Surrogate-model predictions

Within ML-estimated r²SCAN+rVV10, Pb(001) on top of WSi2(001) (remark: this method has passed no lab check, and failed one on pairs that react) is found to have an interfacial work of separation of 1.5 J m-2.